Neural-network predictions for known or invented materials (not simulated directly)

[ML-HSE06] Sc2Zr2Tl4C3 [P-3m1, #164]: estimated band gap = 0.00 eV
[ML-HSE06] Mg2Be(CN2)3 [Pc]: estimated band gap = 4.89 eV
[ML-HSE06] Zn4O(AsO4)2 [P2_1/c, #14]: estimated band gap = 3.73 eV
[ML-HSE06] Ag16Cd8PtGe7O32 [P1]: estimated band gap = 1.26 eV
[ML-DD-r2SCANH with spin-orbit coupling] CdCu4Ni3O4 [P21/c]: estimated band gap = 1.04 eV
[ML-HSE06] Y3ZnIn12Cu6Ge2 [P-4m2, #115]: estimated band gap = 0.00 eV
[ML-HSE06] KNa2Sc2Tl3F12 [Cc, #9]: estimated band gap = 5.91 eV
[ML-HSE06] TlInMo2O8 [P-3m1, #164]: estimated band gap = 5.29 eV
[ML-HSE06] La2PNSe4 [P2_1/c, #14]: estimated band gap = 2.14 eV
[ML-HSE06] Ba3CaOs2O9 [P-3m1]: estimated band gap = 2.25 eV
[ML-HSE06] Cs2RbTlCl6 [Fm-3m, #225]: estimated band gap = 3.76 eV
[ML-HSE06] Cs2Ni2PdS4 [Fmmm, #69]: estimated band gap = 2.22 eV
[ML-HSE06] C6H16Cl2P2Ge [P-1, #2]: estimated band gap = 4.56 eV
[ML-HSE06] Tl2Mg2C12O12·2H2O [P2_1/c, #14]: estimated band gap = 3.89 eV
[ML-HSE06] ScIr2B2 [Fddd]: estimated band gap = 0.00 eV
[ML-HSE06] Sr6S3O14 [P3, #143]: estimated band gap = 4.97 eV
[ML-HSE06] CaYMgCu6As4 [P-6, #174]: estimated band gap = 0.00 eV
[ML-HSE06] C5Rb9N3S [P-1]: estimated band gap = 2.03 eV
[ML-HSE06] BaTi2Pb2O7 [I-4]: estimated band gap = 4.29 eV
[ML-HSE06] CuGe2O5 [Pbam, #55]: estimated band gap = 3.83 eV
[ML-HSE06] BaAcReN4 [Pc]: estimated band gap = 3.17 eV
[ML-HSE06] C5H5V2KO4 [P-1, #2]: estimated band gap = 3.12 eV
[ML-HSE06] TiBe4Ga4O12 [C2/c, #15]: estimated band gap = 4.62 eV
[ML-HSE06] Y6UO12 [R-3, #148]: estimated band gap = 3.69 eV